1. LiNbO3-type nickel titanate, Ti-on-Ni antisite defect: ML-r²SCAN with HSE06 band edges (remark: further charges may be stable) trap level E_t − E_v (0/+1) 3.70 eV
2. Pt5Mn3 in Cmmm, neutral Mn vacancy, Mn-rich chemical potentials: ML-r2SCAN meta-GGA formation enthalpy 2.59 eV
3. BaMg2Si2Se7 in P1: ML-r²SCAN+U shear modulus of elasticity 15.6 GPa
4. K2TeS3 in Cc: ML-r²SCAN+rVV10 shear modulus of elasticity 8.2 GPa
5. Fm-3m NaCl(110) on an I41/amd TiO2(101) substrate: ML-r²SCAN+rVV10 with HSE06 band edges VBM of NaCl relative to TiO2 0.14 eV
6. SnZnTeO6 in R3: ML-HSE06 hybrid DFT optical dielectric constant 3.94
7. BiNp2Te in Cmcm, (010) surface: ML-r2SCAN meta-GGA surface formation energy 0.44 J m-2
8. β-AlGaO3/β-Al0.5In0.5GaO3, (−201) orientation, at the in-plane lattice constant of β-Ga2O3: an ML model of a dielectric-dependent hybrid with spin–orbit coupling (remark: this method failed a lab check) VBM of β-AlGaO3 relative to β-Al0.5In0.5GaO3 -0.58 eV
9. TaAlTe4 (2L): ML-r²SCAN+rVV10 (remark: this method failed a lab check) separation energy per unit area 0.311 J m-2
10. Ca3YGe8Ir6Ru2 in I4/mmm: ML-r2SCAN meta-GGA ω_p 3.46 eV
11. amorphous 78.1SrO·17.7ZrO2·4.2Al2O3: ML-r²SCAN with HSE06's shift (remark: a learned potential made the glass; this method failed a lab check) estimated Tauc bandgap E_g 4.49 eV
12. HfNi2O4 in P-4m2: ML-r²SCAN+U estimated E_gap 2.51 eV